ML-r2SCAN+rVV10 predicts that Mg15V2O18 (C2/m) has a ΘD from the first moment of the phonon DOS of 771 K.

ML-r2SCAN gives double perovskite WMgSr2O6 (No. 87) a ΘD from the first moment of the phonon DOS of 639 K.

ML-r2SCAN+U gives TaFeSr2O6 (No. 14) a ΘD from the first moment of the phonon DOS of 595 K.

ML-r2SCAN gives Ba2CaAl2O6 (No. 6) a ΘD from the first moment of the phonon DOS of 662 K.

ML-r2SCAN predicts that AgCu5CrY6 (No. 164) has a ΘD from the first moment of the phonon DOS of 228 K.

ML-r2SCAN predicts that Co3Ca2CsGe6 (No. 83) has a ΘD from the first moment of the phonon DOS of 305 K.

ML-r2SCAN gives Ni2Zr3Si4 (No. 12) a ΘD from the first moment of the phonon DOS of 471 K.

ML-r2SCAN predicts that MnV2Se2In2 (No. 12) has a ΘD from the first moment of the phonon DOS of 286 K.

ML-r2SCAN predicts that NaCl (Fm-3m) has a ΘD from the first moment of the phonon DOS of 285 K.

ML-r2SCAN+rVV10 gives GaGeS3 (No. 12) a ΘD from the first moment of the phonon DOS of 433 K.

ML-r2SCAN predicts that Sc3SnC (Pm-3m) has a ΘD from the first moment of the phonon DOS of 487 K.

ML-r2SCAN+U gives Cd10Mn5GeSeO22 (No. 149) a ΘD from the first moment of the phonon DOS of 609 K.

ML-r2SCAN+rVV10 predicts that Cd4ZnSe5 (I-4m2) has a ΘD from the first moment of the phonon DOS of 247 K.

ML-r2SCAN+U gives Os3Pt2MnO9 (P63mc) a ΘD from the first moment of the phonon DOS of 696 K.

ML-r2SCAN+U gives FeCoMgF6 (No. 102) a ΘD from the first moment of the phonon DOS of 546 K.

ML-r2SCAN predicts that Bi2Pd4Ti3Sb2 (No. 121) has a ΘD from the first moment of the phonon DOS of 293 K.

ML-r2SCAN+U+rVV10 gives Mn4RbBr9 (No. 88) a ΘD from the first moment of the phonon DOS of 212 K.

ML-r2SCAN+U predicts that Ni2LiAs3O10 (No. 11) has a ΘD from the first moment of the phonon DOS of 781 K.

ML-r2SCAN+U gives ZnMgF4 (No. 109) a ΘD from the first moment of the phonon DOS of 562 K.

ML-r2SCAN+U predicts that Pd2CoO6 (No. 162) has a ΘD from the first moment of the phonon DOS of 808 K.

ML-r2SCAN+rVV10 gives SnCdAs2 (No. 122) a ΘD from the first moment of the phonon DOS of 274 K.

ML-r2SCAN gives Ba3Te3C (No. 227) a ΘD from the first moment of the phonon DOS of 259 K.

ML-r2SCAN+rVV10 gives Sr3Tl2Br8 (No. 12) a ΘD from the first moment of the phonon DOS of 159 K.

ML-r2SCAN predicts that Y3InO6 (P-43m) has a ΘD from the first moment of the phonon DOS of 608 K.